According to ML-r2SCAN, Mn5P6 (space group Cmmm) (remark: without LO-TO splitting) has a highest zone-center phonon of 408 cm⁻¹.